Mg2V2O7 (space group P-1), Sb on Mg's site, in the growth that favours it most | ML-r2SCAN with HSE06 band edges (remark: further charges may be stable) | E_form (E_F at midgap) -0.22 eV
RhSe2 (space group Pa-3), (100) surface | ML-RPBE | RPBE adsorption energy of CH3 1.02 eV
junction between ZnTe0.625Se0.375 and Si, strained to GaAs (110) | ML-HSE06 + spin-orbit coupling (remark: this method failed a lab check) | ΔE_c (Si relative to ZnSe0.375Te0.625) -0.61 eV
Mn dissolved in Ag at 500 K | ML-DFT (r2SCAN) | Gibbs energy of GB segregation -0.01 eV
Ba4ZnGe2N6 (space group Fddd) | ML-DFT (r2SCAN) | G 27.8 GPa
Co2RuAl3 (space group P4/mmm) | ML-DFT (r2SCAN) | Drude plasma energy ħΩ_p 4.33 eV
P6_3/mmc Sm(0001)/R-3m KYS2(10-14) contact | ML-r2SCAN+rVV10 with HSE06 band edges (remark: this method failed a lab check; 4f levels left out) | n-type SBH 0.30 eV
La2Ta18Al13Co18Ir6(100) surface (space group P-42m) | ML-DFT (r2SCAN) | WF 4.19 eV
Bi2W3O12 (space group P2_1/c), interstitial O (O(i)) | ML-r2SCAN with HSE06 band edges (remark: further charges may be stable) | (+/0) donor level above the valence band 1.01 eV
Ti4MnZn8Co4Rh2 (space group Pm) | ML-DFT (r2SCAN) | predicted band gap 0.00 eV
Se dissolved in Co at 850 K | ML-DFT (r2SCAN) | Gibbs energy of GB segregation -0.76 eV
junction between Ga0.0625In0.9375As and GaSb0.4375As0.5625, strained to In0.125Ga0.875As (001) | ML-HSE06 + spin-orbit coupling (remark: this method failed a lab check) | ΔE_c (GaAs0.5625Sb0.4375 relative to In0.9375Ga0.0625As) 0.72 eV
ordered Ba0.25Ca0.75O (space group Cmmm) | ML-DFT (PBEsol) | predicted band gap 2.66 eV
Rb3Ag2AlS4 (space group P2_1/c) | ML-r2SCAN+rVV10 | bulk modulus K 24.0 GPa
Ti2CTe (space group P6_3/mmc) | ML-DFT (r2SCAN) | electron-phonon resistivity at 300 K 26.2 uOhm cm
Ca4Ag4BiAs3S12 (space group P-1), As on Ag's site, in the growth that favours it most | ML-r2SCAN+rVV10 with HSE06 band edges (remark: further charges may be stable) | E_form (E_F at midgap) 1.19 eV